Machine-learning estimates, not calculations

Q: What does ML-estimated HSE06 give for a single Be atom replacing Hf immediately neighbouring the Sn-on-Hf substitution in ferroelectric orthorhombic HfO2 (remark: shallow levels aren't counted)?
A: The +1/0 level, VBM-referenced is 0.91 eV.